ML-r2SCAN+rVV10 gives Ga$_2$RuO$_7$ (gallium ruthenium oxide) (P-1, No. 2) a vibrational free energy at 1000 K of -198 meV/atom. ML-r2SCAN+rVV10 gives Hg3Te2Br2 (I213) a vibrational free energy at 1000 K of -622 meV/atom. ML-r2SCAN+rVV10 predicts that RbCeZnSe$_3$ (rubidium cerium zinc selenide) (Cmcm, No. 63) has a vibrational free energy at 1000 K of -490 meV/atom. ML-r2SCAN+rVV10 gives TiP$_2$ (titanium phosphide) (Pnma, No. 62) a vibrational free energy at 1000 K of -244 meV/atom. ML-r²SCAN gives Eu$_2$YSbO$_6$ (Fm-3m, No. 225) a vibrational free energy at 1000 K of -287 meV/atom. ML-r2SCAN+rVV10 gives Sr$_2$Ge$_2$SeS$_4$ (P2$_1$/c, No. 14) a vibrational free energy at 1000 K of -397 meV/atom. ML-r2SCAN+U predicts that Co3Al7O13I (R3c) has a vibrational free energy at 1000 K of -152 meV/atom. ML-r²SCAN gives Sr$_3$Y$_2$Re$_3$O$_{12}$ (strontium yttrium rhenium oxide) (Ia-3d, No. 230) a vibrational free energy at 1000 K of -247 meV/atom. ML-r²SCAN predicts that KNaTmF$_5$ (potassium sodium thulium fluoride) (P2$_1$/c, No. 14) has a vibrational free energy at 1000 K of -317 meV/atom. ML-r2SCAN+U gives Zn2FeTaO6 (P21/m) a vibrational free energy at 1000 K of -231 meV/atom. ML-r2SCAN+U gives Pr$_2$RhAlO$_6$ (praseodymium rhodium aluminum oxide) (R-3, No. 148) a vibrational free energy at 1000 K of -220 meV/atom. ML-r2SCAN+rVV10 gives Sr$_5$Ba$_3$Te$_8$ (strontium barium telluride) (R-3m, No. 166) a vibrational free energy at 1000 K of -541 meV/atom.